Properties predicted by machine learning for known or invented materials:

(101̄0) Y₃CuGa₃Si₂ surface in P6̄2m
functional: ML-RPBE
adsorption energy of O by RPBE: -1.88 eV

orthorhombic molybdenum trioxide (100)/tetragonal La₂Pd₂O₅ (110)
functional: ML-r²SCAN+rVV10
remark: this method failed a lab check
work of separation: 0.94 J/m²

two-layer ThSe₃ slab
functional: ML-r²SCAN+rVV10
remark: this method failed a lab check
work of separation: 0.277 J/m²

TaAsS₅ in Pnma, native sulfur interstitial (Sᵢ)
functional: ML-DD-RSH-CAM
remark: further charges may be stable
transition level above valence band (+1/0): 0.75 eV

amorphous Zr53Ta36Hf11 oxide
functional: ML-r²SCAN with HSE06's shift
remark: a learned potential made the glass; this method failed a lab check
estimated Tauc gap: 4.85 eV

Ti (titanium) in Im3̄m, Au as a dilute alloying solute
functional: ML-DFT-r2SCAN
heat of solution from its element: -1.26 eV

AgInW₂O₈ (silver indium tungstate) in P1
functional: ML-DFT-r2SCAN
mean electron mass: 2.73 electron masses

InₓGa₁₋ₓP (x = 0.4375)/Si₁₋ₓGeₓ (x = 0.5) interface on a (001) Si₀.₂₅Ge₀.₇₅ substrate
functional: ML-HSE06+SOC
remark: this method failed a lab check
hole barrier from the first layer into the second: -0.56 eV